Calculated results with some random noise added

HfO2 (hafnium oxide) (space group Pca2_1, No. 29), Sc substitutional on Hf next to an O vacancy (Sc_Hf–V_O) by approximate hybrid DFT (HSE06) → charge-state transition level (0/1−) referenced to the VBM 4.45 eV